# Output of a DFT surrogate for materials that may not exist

We ran ML-r2SCAN+rVV10 on the Au_Ge + Ge_Au antisite pair in AuCrGeSe3 [#63] (charge: 0) and found that its antisite pair formation energy (nearby sites) is 0.84 eV.

When the Sb_Ti + Ti_Sb antisite pair in TiSbSi [#62] (charge: 0) is calculated with ML-r²SCAN, the antisite pair formation energy (nearby sites) is 3.17 eV.

When the Co_Mn + Mn_Co antisite pair in Mn3Co4Ge [#69] (charge: 0) is calculated with ML-r²SCAN, the antisite pair formation energy (nearby sites) is 0.02 eV.

When the Zn_Ba + Ba_Zn antisite pair in BaZnSn3 [#107] (charge: 0) is calculated with ML-r²SCAN, the antisite pair formation energy (nearby sites) is 2.63 eV.

We ran ML-r²SCAN on Lu and Ge on each other's sites in Lu2Ge2O7 [Fd-3m] (charge: 0) and found that its antisite pair formation energy (nearby sites) is 3.93 eV.

When the Cu_Zr + Zr_Cu antisite pair in CaCu3Zr4O12 [#204] (charge: 0) is calculated with ML-r²SCAN, the antisite pair formation energy (nearby sites) is 1.76 eV.

We ran ML-r²SCAN on the Ni_Pd + Pd_Ni antisite pair in NiPd3Si4 [#11] (charge: 0) and found that its antisite pair formation energy (nearby sites) is 0.01 eV.

When the Ga_Sr + Sr_Ga antisite pair in Sr21Ga40 [#157] (charge: 0) is calculated with ML-r²SCAN, the antisite pair formation energy (nearby sites) is 1.77 eV.

We ran ML-r²SCAN on La and Y on each other's sites in La11Y5O24 [C2] (charge: 0) and found that its antisite pair formation energy (nearby sites) is -0.19 eV.

When the Ga_Mn + Mn_Ga antisite pair in MnGa4Bi2 [#156] (charge: 0) is calculated with ML-r²SCAN, the antisite pair formation energy (nearby sites) is 0.56 eV.

We ran ML-r2SCAN+U on P and Cr on each other's sites in NiCrO(PO4) [C2/c] (charge: 0) and found that its antisite pair formation energy (nearby sites) is 3.70 eV.

We ran ML-r²SCAN on the As_Si + Si_As antisite pair in TaSiAs [#129] (charge: 0) and found that its antisite pair formation energy (nearby sites) is 1.21 eV.

We ran ML-r²SCAN on the Zr_Sn + Sn_Zr antisite pair in ZrSn2 [#180] (charge: 0) and found that its antisite pair formation energy (nearby sites) is 2.58 eV.

When the La_Na + Na_La antisite pair in NaLaFeTeO6 [#4] (charge: 0) is calculated with ML-r2SCAN+U, the antisite pair formation energy (nearby sites) is 0.58 eV.

We ran ML-r²SCAN on the Cu_Al + Al_Cu antisite pair in CuAlO(PO4) [#62] (charge: 0) and found that its antisite pair formation energy (nearby sites) is 1.58 eV.

We ran ML-r²SCAN on the Pd_Ag + Ag_Pd antisite pair in Fe2PdAg [#51] (charge: 0) and found that its antisite pair formation energy (nearby sites) is 0.04 eV.

We ran ML-r²SCAN on the Rh_Ga + Ga_Rh antisite pair in RhPt9Ga2 [#123] (charge: 0) and found that its antisite pair formation energy (nearby sites) is -0.05 eV.

When the Lu_Zr + Zr_Lu antisite pair in Lu6Zr3Se5O10 [#14] (charge: 0) is calculated with ML-r²SCAN, the antisite pair formation energy (nearby sites) is 0.70 eV.

When the Pt_O + O_Pt antisite pair in PtGeO4 [#10] (charge: 0) is calculated with ML-r²SCAN, the antisite pair formation energy (nearby sites) is 7.94 eV.

We ran ML-r²SCAN on Pt and Tb on each other's sites in Tb6Pt4Sn3 [I4/mcm] (charge: 0) and found that its antisite pair formation energy (nearby sites) is 2.90 eV.

We ran ML-r²SCAN on the Au_Hg + Hg_Au antisite pair in Au2HgIn2S5 [#8] (charge: 0) and found that its antisite pair formation energy (nearby sites) is 0.31 eV.

We ran ML-r2SCAN+U on Mn and Ca on each other's sites in CaMgMnO4 [Pmc21] (charge: 0) and found that its antisite pair formation energy (nearby sites) is 3.84 eV.

When Co and Y on each other's sites in Y3Mg2Sc6Co [P42/mnm] (charge: 0) is calculated with ML-r²SCAN, the antisite pair formation energy (nearby sites) is 2.17 eV.

When Cu and Al on each other's sites in Cu8Al [I4/mmm] (charge: 0) is calculated with ML-r²SCAN, the antisite pair formation energy (nearby sites) is 0.15 eV.

We ran ML-r2SCAN+rVV10 on the Ga_In + In_Ga antisite pair in AlIn3Ga2P6 [#2] (charge: 0) and found that its antisite pair formation energy (nearby sites) is -0.07 eV.

We ran ML-r²SCAN on the Ga_Pd + Pd_Ga antisite pair in MgPd5Ga [#123] (charge: 0) and found that its antisite pair formation energy (nearby sites) is 1.03 eV.

When the Y_Sn + Sn_Y antisite pair in YIr4Sn6 [#121] (charge: 0) is calculated with ML-r²SCAN, the antisite pair formation energy (nearby sites) is 1.52 eV.

We ran ML-r²SCAN on the As_Nb + Nb_As antisite pair in Nb7As4C4 [#71] (charge: 0) and found that its antisite pair formation energy (nearby sites) is 6.02 eV.

We ran ML-r²SCAN on the Sc_P + P_Sc antisite pair in Sc2Ni8P [#38] (charge: 0) and found that its antisite pair formation energy (nearby sites) is 2.06 eV.

When the Sc_Re + Re_Sc antisite pair in SrSc2ReSb [#129] (charge: 0) is calculated with ML-r2SCAN+rVV10, the antisite pair formation energy (nearby sites) is 2.28 eV.

When Al and B on each other's sites in LaAl3B4N8 [P-1] (charge: 0) is calculated with ML-r²SCAN, the antisite pair formation energy (nearby sites) is 1.60 eV.

We ran ML-r2SCAN+rVV10 on the K_In + In_K antisite pair in KIn5S8 [#12] (charge: 0) and found that its antisite pair formation energy (nearby sites) is 1.92 eV.